Neural-network predictions for real and hypothetical materials.

| Crystal | Symmetry | Method | Estimated band gap [eV] |
|---|---|---|---|
| C16H12N6O2 | No. 14 | ML-r²SCAN+rVV10 | 2.70 |
| NaMg2TlCdO5 | No. 139 | ML-HSE06 | 1.51 |